rhombohedral CrCu₂GeS₆ in R3, rhombohedral | ML-r2SCAN meta-GGA (remark: without LO-TO splitting) | ω_max(Γ): 369 1/cm
tetragonal La₂SmO₄I in I4₁/amd, tetragonal | ML-r2SCAN meta-GGA | hole eff. mass: 1.40 m_0
orthorhombic MgCaSi in Pnma, orthorhombic, aluminum replacing magnesium, growth conditions giving the lowest defect formation energy | ML-r²SCAN with HSE06 band edges (remark: further charges may be stable) | defect formation energy at mid-gap: 0.18 eV
InGaAs (37.5% In)–ZnSSe (62.5% Se) heterointerface on Hg₀.₃₁₂₅Mg₀.₆₈₇₅S(001) | ML-HSE06 with spin–orbit coupling (remark: this method failed a lab check) | ΔEv (In₀.₃₇₅Ga₀.₆₂₅As relative to ZnS₀.₃₇₅Se₀.₆₂₅): 1.05 eV
CaTi2Co2 in I4/mmm | ML-r²SCAN+rVV10 | bulk modulus K: 97 GPa
tetragonal Zn₂CuBS₄ in I4̄2m, tetragonal, zinc-on-boron antisite defect | ML-r²SCAN with HSE06 band edges (remark: further charges may be stable) | trap level Et − Ev (−1/0): 0.41 eV
orthorhombic CH₅N₅O in Fdd2, orthorhombic, oxygen vacancy, growth conditions giving the lowest defect formation energy | ML-r²SCAN with HSE06 band edges (remark: further charges may be stable) | defect formation energy at mid-gap: 1.15 eV
a-Ti₀.₆Ho₀.₄O₁.₈ in contact with gallium nitride | ML-r²SCAN with hybrid band edges (remark: a learned potential made the glass; this method failed a lab check; 4f levels left out) | conduction band offset (CBO, Ti₀.₆Ho₀.₄O₁.₈ minus GaN): 0.93 eV